Typical value at room temperature, ML-estimated linear thermal expansion coefficient of SrCaGe0.97Si0.03: 16.8 10⁻⁶/K
Bear in mind that B12In has an ML-estimated linear thermal expansion coefficient of 6.9 ppm/°C.
material=C0.9Ni0.1, property=ML-estimated linear thermal expansion coefficient, value=7.9 ×10⁻⁶ K⁻¹
ML-estimated linear thermal expansion coefficient of Be2N3Nb at 300 K: 1.5 10⁻⁶/K